ML-r2SCAN meta-GGA predicts that NbAl3 in I4/mmm has a resistivity ρ at 300 K of 22.4 μΩ cm.

ML-r2SCAN+rVV10 gives amorphous Nb73Ba27 oxide (remark: a learned potential made the glass) a volumetric mass density of 4.70 g/cm³.